{"compound": "HfZr3ScCr3As3P3", "space_group": "#99", "method": "ML-r2SCAN+rVV10", "estimated E_gap [eV]": 0.0}
{"compound": "SrPt3B2", "space_group": "#148", "method": "ML-r2SCAN meta-GGA", "estimated E_gap [eV]": 0.0}
{"compound": "Pd2RhSb", "space_group": "#225", "method": "ML-r2SCAN+rVV10", "estimated E_gap [eV]": 0.0}
{"compound": "CdS2", "space_group": "#14", "method": "ML-r2SCAN+U+rVV10", "estimated E_gap [eV]": 1.4}